Estimates for ideal, clean interfaces

We ran estimated r2SCAN+rVV10 on Fm-3m DyH2(111) on Pnma Ca3AsN(100) (remark: this method failed a lab check: work of separation) and found that its work of separation W$_{sep}$ is 0.81 J m-2.
We ran estimated r2SCAN+rVV10 on P$\bar{6}$m2 LiPd (0001) grown on I4/mmm In (110) and found that its work of separation W$_{sep}$ is 2.28 J m-2.